Estimated by a model fitted to DFT

When Fm-3m RbCl(100) on Pn-3m Ag2O(110) is calculated with estimated r²SCAN+rVV10, the work of separation is 0.58 J/m².

We ran estimated r²SCAN+rVV10 on P63/mmc Re(0001) on P-3m1 SrMg2N2(10-11) (remark: this method failed a lab check: work of separation) and found that its work of separation is 1.79 J/m².